{"compound": "amorphous Si59Fe21H7O13 at 2.140 g/cm³", "method": "ML-r2SCAN+rVV10", "remark": "a learned potential made the glass; the potential biases the coordination", "average CN": 4}
{"compound": "amorphous Hf40Sb26Te15Se19", "method": "ML-r2SCAN+rVV10", "remark": "a learned potential made the glass", "average CN": 7}